AlAs/Zn0.9375Mg0.0625S0.3125Se0.6875 on GaAs(001) / ML-HSE06 + spin-orbit coupling (remark: this method failed a lab check) / conduction band step from the first layer to the second layer -0.13 eV